Task: estimate the ML-r²SCAN+rVV10 result for InCuAgTe4N2 (space group Pm, #6).
Answer: shear modulus 11.3 GPa

Q: What does ML-r²SCAN+rVV10 give for K3Sr5Bi12Pt13Rh9 (space group R-3m)?
A: The shear modulus is 27.5 GPa.

Task: estimate the ML-r²SCAN+rVV10 result for LaMnIrSi2 (space group I-4m2, #119).
Answer: shear modulus 83 GPa

Task: estimate the ML-DFT (r2SCAN) result for NdCoSb3 (space group Pbcm, #57).
Answer: shear modulus 42.7 GPa

Task: estimate the ML-DFT (r2SCAN) result for Cr3Co6NiH10 (space group C2/m, #12).
Answer: shear modulus 84 GPa

Task: estimate the ML-DFT (r2SCAN) result for RuAu2Ga3 (space group P4/mmm, #123).
Answer: shear modulus 27.8 GPa

Q: What does ML-r²SCAN+rVV10 give for C10H9BrO5 (space group P-1, #2)?
A: The shear modulus is 6.4 GPa.

Task: estimate the ML-DFT (r2SCAN) result for Ca2GaB5CN5 (space group Cm, #8).
Answer: shear modulus 87 GPa

Q: What does ML-r²SCAN+U give for Rh9O14 (space group P21/c, #14)?
A: The shear modulus is 97 GPa.

Q: What does ML-DFT (r2SCAN) give for SrAs3 (strontium triarsenide) (space group P63/mmc, #194)?
A: The shear modulus is 18.1 GPa.

Q: What does ML-DFT (r2SCAN) give for Mg6Pd7Pt16 (space group Fm-3m, #225)?
A: The shear modulus is 61 GPa.

Task: estimate the ML-DFT (r2SCAN) result for Si3S (space group P-4m2, #115).
Answer: shear modulus 37.6 GPa